crystal, symmetry, case, method, remark, result
Sr6N2Se3, R-3c, -, ML-DFT-HSE06, -, estimated bandgap 2.3 eV
orthorhombic LiPb2, "Immm, #71", -, ML-DFT-r2SCAN, -, estimated bandgap 0.0 eV
Mn2IF3, Pc, at 300 K, ML-r²SCAN+U, -, phonon thermal conductivity of the isotopically pure crystal 1.6 W/(m·K)
"TiO2(101) [P42/mnm]/cubic Ge(110) interface, coincidence cell 4", -, -, ML-r²SCAN+rVV10, this method failed a lab check, work of separation per unit area 0.9 J/m²
trigonal KLiMg11O10F4, "P-3m1, #164", (0001) surface, ML-DFT-r2SCAN, -, IP 2.5 eV
Lu6Ge2SiTe3, C2/m, -, ML-DFT-HSE06, -, estimated bandgap 0.0 eV
monoclinic Li2CaNb4O8, "P2/m, #10", -, "ML-r²SCAN, quasi-harmonic to first order", -, α_V/3 at 300 K (r2SCAN) 9 10⁻⁶/K
tetragonal YAgSiS4, "I-42m, #121", -, ML-r²SCAN+rVV10, -, bulk modulus K 66 GPa
film of La3Y on amorphous Al2O3, -, -, ML-DFT-r2SCAN, a learned potential made the glass; this method failed a lab check, effective work function 3.4 eV
rhombohedral FeAlO3, "R3c, #161", (10-14) surface, ML-r²SCAN+U, -, surface formation energy 1.8 J/m²
HfW2 contact on InP(100), -, -, ML-r²SCAN with HSE06 band edges, this method failed a lab check, n-type SBH 0.3 eV
orthorhombic CuBe2AlS4, "Pmc21, #26", -, ML-DFT-r2SCAN, -, static dielectric constant 8